Output of a DFT surrogate for known or invented materials.

Q: What does ML-DFT-r2SCAN give for a (1 1 0) slab of tetragonal Nb3Co2 (space group I4/mmm, No. 139)?
A: The work function is 4.28 eV.

Q: What does ML-DFT-r2SCAN give for Ho(SeO3)F (space group Pnma)?
A: The shear modulus is 30.6 GPa.

Q: What does ML-DFT-r2SCAN give for K4Na6Cd6Ni4O15 (space group C2/m)?
A: The mean lattice thermal conductivity with one isotope of each element at 300 K by the Boltzmann equation in r2SCAN is 1.71 W/(m K).

Task: estimate the ML-DFT-r2SCAN result for a (21-30) slab of hexagonal CaNi2Hg (space group P6_3/mcm, No. 193).
Answer: work function 3.42 eV

Task: estimate the ML-r²SCAN with HSE06 band edges result for a substitutional Cr impurity at the Zr site in tetragonal CaZrV2O8 (space group I-4m2, No. 119) (remark: further charges may be stable).
Answer: transition level above valence band (0/-1) 1.80 eV

Q: What does ML-r²SCAN+rVV10 give for a (01-11) slab of trigonal Al2Si2Ni16Te9Au3 (space group P-3m1, No. 164)?
A: The work function is 4.64 eV.

Task: estimate the ML-DFT-HSE06 result for rhombohedral BaNi(ZrO3)2 (space group R-3, No. 148).
Answer: estimated band gap 5.09 eV

Task: estimate the ML-r²SCAN with HSE06 band edges result for a substitutional N impurity at the O site in rooseveltite (bismuth arsenate) (optimal growth conditions for forming the defect) (remark: further charges may be stable).
Answer: formation energy with Fermi level in mid gap 2.89 eV

Q: What does ML-DFT-r2SCAN give for the (01-12) surface of CaAl3 (space group P3m1)?
A: The surface energy is 0.87 J/m².

Task: estimate the ML-r²SCAN with hybrid band edges, after melting in r²SCAN result for amorphous Y0.9La0.1O1.5 on monolayer MoS2 (remark: this method failed a lab check).
Answer: electron barrier 3.48 eV

Task: estimate the ML-r²SCAN with HSE06's shift result for amorphous (Hf0.57Zr0.23Ti0.2)O2 (remark: a learned potential made the glass; this method failed a lab check).
Answer: estimated Tauc gap 4.36 eV

Q: What does ML-DFT-r2SCAN give for monoclinic Mg4Al2SnAsN5 (space group C2/m, No. 12)?
A: The shear modulus is 73 GPa.

Task: estimate the ML-DFT-r2SCAN result for rhombohedral Sr2Sc2Mo3 (space group R-3m, No. 166).
Answer: bulk modulus 41.7 GPa

Q: What does ML-DFT-r2SCAN give for a (1 0 3) slab of tetragonal PaAl2Ge (space group P4/mmm, No. 123)?
A: The work function is 3.75 eV.

Q: What does ML-DFT-r2SCAN give for Be2GeON2 (space group P1)?
A: The mean electron effective mass is 0.44 electron masses.

Q: What does ML-DFT-r2SCAN give for a (0 1 0) slab of orthorhombic Ba3CaCuSi6O17 (space group Ama2, No. 40)?
A: The ionization potential is 4.88 eV.